Estimates, from a fitted model

For each compound: ML-estimated formation enthalpy [eV/atom]; ML-estimated melting point [kelvin]
CdTa: 0.13, 1700
TlH3: 0.32, 368
AuBi: -0.04, 692
CrBiI3: -0.45, 770
Ba2CrO5: -2.7, 1571
Fe1.9Mn0.1N0.914 [Pbcn]: -0.13, 1396
Ho3Ta6Re2Rh2: -0.36, 2027
Hf2Zn2Se3S3: -1.3, 1421
SiHgO3: -2.0, 1056
Te3Br8: -0.37, 435
InH3N2: -0.12, 706
Ti2FePt: -0.60, 1781
Ga(BrO3)3: -0.33, 563
Sr3In2: -0.42, 1041
LaSb3 [Pm-3m]: -0.74, 1344
CCl2: -0.19, 283